Within ML-r2SCAN+rVV10, a-P<sub>18</sub>Al<sub>14.8</sub>O<sub>67.2</sub> (remark: a learned potential made the glass) is found to have a mass density of 2.53 g cm⁻³.